- Sc₅Ti₄O₁₅ in #165: ML-DFT (r2SCAN) cohesive energy 6.95 eV per atom
- CsAc₂CuS₄ in #160: ML-r²SCAN+rVV10 cohesive energy 5.03 eV per atom
- Ni₁₂IrCa₃ in #123: ML-DFT (r2SCAN) cohesive energy 4.35 eV per atom
- ThAlPo in #139: ML-DFT (r2SCAN) cohesive energy 4.47 eV per atom